Approximate values from a learned model (not calculations).

* Fdd2 Ag2O3(010) on P4132 Nb3Al2C(100): ML-r²SCAN+rVV10 (remark: this method failed a lab check) work of separation 6.69 J/m²
* R3̄m RbLuS₂(101̄4) on a P4₂/mnm SnO₂(101) substrate, coincidence cell 2: ML-r²SCAN+rVV10 (remark: this method failed a lab check) work of separation 1.05 J/m²
* Pm3̄m YMg(110) on a F4̄3m CuI(110) substrate: ML-r²SCAN+rVV10 (remark: this method failed a lab check) work of separation 1.50 J/m²
* Fm-3m ZrO2(111) on Pm-3m Ni3Ge(111): ML-r²SCAN+rVV10 (remark: this method failed a lab check) work of separation 1.58 J/m²
* Cmc2₁ Gd₃GaO₆(110) on a Pnma YF₃(010) substrate: ML-r²SCAN+rVV10 (remark: this method failed a lab check) work of separation 1.01 J/m²
* P6₃/mmc Re(0001) on a P6₃mc CdS(112̄0) substrate: ML-r²SCAN+rVV10 (remark: this method failed a lab check) work of separation 1.84 J/m²
* Immm RbO(011) on a P4mm BaTiO₃(100) substrate: ML-r²SCAN+rVV10 (remark: this method failed a lab check) work of separation 0.68 J/m²
* C2/c Ba2ZnO3(001) on F-43m AlAs(110): ML-r²SCAN+rVV10 (remark: this method failed a lab check) work of separation 1.36 J/m²
* Pm3̄m ZrRu(110) on a P4₂/n Zr₃Ge(100) substrate: ML-r²SCAN+rVV10 (remark: this method failed a lab check) work of separation 3.59 J/m²
* Pnma NdBO₃(101) on an I4̄2m Ag₂BaGeS₄(110) substrate: ML-r²SCAN+rVV10 (remark: this method failed a lab check) work of separation 0.85 J/m²
* R3̄ MgPdF₆(011̄2) on a F4̄3m InP(111)B substrate: ML-r²SCAN+rVV10 (remark: this method failed a lab check) work of separation 1.59 J/m²
* Fm3̄m Au(110) on a R3̄c TeO₃(0001) substrate: ML-r²SCAN+rVV10 (remark: this method failed a lab check) work of separation 1.86 J/m²
* P6₃mc BeO(0001)A on a R3̄c Fe₂O₃(011̄2) substrate: ML-r²SCAN+rVV10 (remark: this method failed a lab check) work of separation 2.30 J/m²
* C2/m TaAs₂(101̄) on a Cmcm ZrSi(010) substrate: ML-r²SCAN+rVV10 (remark: this method failed a lab check) work of separation 1.68 J/m²
* I-42d AgInTe2(001) on Fd-3m Si(100): ML-r²SCAN+rVV10 (remark: this method failed a lab check) work of separation 1.62 J/m²
* P4/nmm LiOH(001) on an I4/mmm SnF₄(001) substrate: ML-r²SCAN+rVV10 (remark: this method failed a lab check) work of separation 0.14 J/m²
* R3̄m RbDyO₂(0001) on a Fdd2 Sr₃P₄(010) substrate: ML-r²SCAN+rVV10 (remark: this method failed a lab check) work of separation 0.29 J/m²
* Fm3̄m CaF₂(111) on a R3̄m CuInO₂(011̄2) substrate: ML-r²SCAN+rVV10 (remark: this method failed a lab check) work of separation 0.79 J/m²
* Pnma CaTiO₃(010) on a Fm3̄m BaS(100) substrate: ML-r²SCAN+rVV10 (remark: this method failed a lab check) work of separation 1.04 J/m²
* Fm3̄m MgO(100) on a P2/c ScNbO₄(110) substrate: ML-r²SCAN+rVV10 (remark: this method failed a lab check) work of separation 1.10 J/m²
* P6₃/mmc Ti(101̄0) on a P3₁21 GaPO₄(0001) substrate: ML-r²SCAN+rVV10 (remark: this method failed a lab check) work of separation 3.99 J/m²
* Fm-3m TaN(100) on Fd-3m Ge(100), fit 2: ML-r²SCAN+rVV10 (remark: this method failed a lab check) work of separation 1.72 J/m²
* Pm-3m ScPt3(100) on I4/mmm Gd2BiO2(001): ML-r²SCAN+rVV10 (remark: this method failed a lab check) work of separation 3.86 J/m²
* Fm3̄m YSe(100) on a Pmn2₁ WTe₂(001) substrate: ML-r²SCAN+rVV10 (remark: this method failed a lab check) work of separation 0.87 J/m²
* P6₃/mmc InSe(0001) on a Pbca HfO₂(010) substrate, coincidence cell 2: ML-r²SCAN+rVV10 (remark: this method failed a lab check) work of separation 0.35 J/m²
* P3221 SiO2(01-11) on R-3m Ba2PCl(10-14): ML-r²SCAN+rVV10 (remark: this method failed a lab check) work of separation 1.61 J/m²
* Pnma Nb₂C(100) on a R32 Ga₇Te₁₀(011̄2) substrate: ML-r²SCAN+rVV10 (remark: this method failed a lab check) work of separation 2.46 J/m²
* P-6m2 LiPd(10-11) on Pnma BaBr2(001): ML-r²SCAN+rVV10 (remark: this method failed a lab check) work of separation 0.67 J/m²
* P63mc AlN(10-10) on F-43m CdS(110): ML-r²SCAN+rVV10 (remark: this method failed a lab check) work of separation 1.12 J/m²
* Fm3̄m Li₂O(111) on a R3̄m CaGa₂As₂(101̄4) substrate: ML-r²SCAN+rVV10 (remark: this method failed a lab check) work of separation 0.58 J/m²
* Fm3̄m MnO(100) on a Pm3̄m CsAu(100) substrate: ML-r²SCAN+rVV10 (remark: this method failed a lab check) work of separation 0.53 J/m²
* Fm3̄m Ag(100) on a R3̄m Cs₂O(101̄4) substrate, coincidence cell 2: ML-r²SCAN+rVV10 (remark: this method failed a lab check) work of separation 0.63 J/m²